Surrogate-model predictions

## cubic Nb3Pt(111)/cubic Mo3Ge(111) stack
surrogate r²SCAN+rVV10 results
work of separation: 5.4 J m⁻²

## cubic C(110)/tetragonal CdZnTe2(100) [zincblende (110)] stack
surrogate r²SCAN+rVV10 results
work of separation: 1.5 J m⁻²

## cubic Fe(100)/cubic Ba2MgWO6(100) stack
surrogate r²SCAN+rVV10 results
remark: this method failed a lab check: work of separation
work of separation: 3.1 J m⁻²

## tetragonal SrS2(100)/trigonal La2O2Se(01-11) stack
surrogate r²SCAN+rVV10 results
work of separation: 0.8 J m⁻²

## cubic PrH2(111)/face-centered cubic Pt(111) stack
surrogate r²SCAN+rVV10 results
work of separation: 3.6 J m⁻²

## cubic SrCl2(110)/rhombohedral AlF3(11-20) stack
surrogate r²SCAN+rVV10 results
work of separation: 0.7 J m⁻²

## cubic TaN(100)/rhombohedral RbLaS2(0001) stack
surrogate r²SCAN+rVV10 results
remark: this method failed a lab check: work of separation
work of separation: 0.3 J m⁻²

## hexagonal SrAg5(10-10)/ε-Ni3N(10-11) stack
surrogate r²SCAN+rVV10 results
work of separation: 2.6 J m⁻²

## face-centered cubic Pt(111)/monoclinic Ta2Se3(10-1) stack
surrogate r²SCAN+rVV10 results
work of separation: 1.5 J m⁻²

## B1 NaH(100)/cubic PbTe(100) stack
surrogate r²SCAN+rVV10 results
work of separation: 0.4 J m⁻²

## monoclinic CoGe(001)/cubic Mg2Ge(110) stack
surrogate r²SCAN+rVV10 results
remark: this method failed a lab check: work of separation
work of separation: 2.2 J m⁻²

## hexagonal AlB2(0001)/CsCl-type ErMg(100) stack
surrogate r²SCAN+rVV10 results
work of separation: 3.9 J m⁻²

## AlB2-type YbSi2(11-20)/orthorhombic Nb3B4(001) stack
surrogate r²SCAN+rVV10 results
work of separation: 3.2 J m⁻²

## rhombohedral B(01-12)/orthorhombic BiVO4(010) stack
surrogate r²SCAN+rVV10 results
work of separation: 2.8 J m⁻²

## face-centered cubic Au(110)/cubic PdCu3(110) stack
surrogate r²SCAN+rVV10 results
work of separation: 2.9 J m⁻²

## orthorhombic LiB3O5(100)/tetragonal K2PtCl4(201) stack
surrogate r²SCAN+rVV10 results
work of separation: 0.4 J m⁻²

## monoclinic TaS3(10-2)/orthorhombic AuSn4(110) stack
surrogate r²SCAN+rVV10 results
work of separation: 0.4 J m⁻²

## interface between Ag(111) and NbO(110)
surrogate r²SCAN+rVV10 results
remark: this method has passed no lab check, and failed one on pairs that react
work of separation: 2.1 J m⁻²

## MgCu2-type ScNi2(100)/hexagonal Ti3Se4(11-20) stack
surrogate r²SCAN+rVV10 results
work of separation: 2 J m⁻²

## Pm-3m AuZn(100) on P-31m Ta2N(0001)
surrogate r²SCAN+rVV10 results
work of separation: 3.8 J m⁻²

## cubic TbHg(110)/cubic antiperovskite Sr3BiN(110) stack
surrogate r²SCAN+rVV10 results
remark: this method failed a lab check: work of separation
work of separation: 1.3 J m⁻²

## interface between Pd(001) and IrSi(011)
surrogate r²SCAN+rVV10 results
remark: this method has passed no lab check, and failed one on pairs that react
work of separation: 3.7 J m⁻²

## hexagonal PtSn(10-11)/tetragonal CoPt(101) stack
surrogate r²SCAN+rVV10 results
work of separation: 2.8 J m⁻²

## interface between Li(110) and β-gallia-structured Ga2O3(010)
surrogate r²SCAN+rVV10 results
remark: this method failed a lab check: a work of adhesion's change between two substrates
work of separation: 3.1 J m⁻²